Estimates from a network trained on simulations for real and hypothetical materials (not calculations):

ML-r2SCAN+rVV10 run on Y22Ag3Sb2P9 in #139 finished: formation energy per atom = -1.14 eV/atom